Q: What does ML-DFT (r2SCAN) give for HfY₃SrN₅ [P1]?
A: The unsigned hydrostatic piezo coefficient dh is 4.22 pC/N.

Task: estimate the ML-DFT (r2SCAN) result for CaLa3Pd4 [I4/mmm].
Answer: reflectance (λ = 650 nm) 50.1 %

Q: What does ML-r2SCAN shifted to the HSE06 gap give for RbBaF3 [Pm-3m]?
A: The Abbe number is 85.

Task: estimate the ML-DFT (r2SCAN) result for SnAlPr [I4₁md].
Answer: imaginary part of the dielectric constant at a wavelength of 633 nm 16.7

Task: estimate the ML-DFT (r2SCAN) result for Ru₉Mg₂Sr₃ [Immm].
Answer: T_vis of a 10 nm film 19.1 %

Q: What does ML-DFT (r2SCAN) give for the (0001) surface of AuRh₂Ge₄ [R3̄m]?
A: The mean of the two principal surface stresses (tension positive) is 0.71 N/m.

Task: estimate the ML-DFT (r2SCAN) result for V₄Sr₄O₁₁ [C2/m].
Answer: largest atomic magnetic moment 1.29 μ_B

Task: estimate the ML-DFT (r2SCAN) result for the (001) surface of PdSrAs₂ [P4/nmm].
Answer: mean of the two principal surface stresses (tension positive) 0.46 N/m

Q: What does ML-r2SCAN + SOC give for ordered Ba₀.₅Ca₀.₅ZrO₃ [C2/c]?
A: The CB spin splitting is 0.0 meV.

Task: estimate the ML-DFT (r2SCAN) result for NpSb₂S₆ [P2₁/c].
Answer: elastic constant C11 43 GPa

Task: estimate the ML-r2SCAN+rVV10 result for O24H42Tl2Br2Pd [P-1].
Answer: density of states effective mass of holes 17.4 mₑ

Q: What does ML-DFT (r2SCAN) give for Ag4Ge5Al [P2/m]?
A: The interband part of Im ε(ω) at a photon energy of 0.75 eV is 61.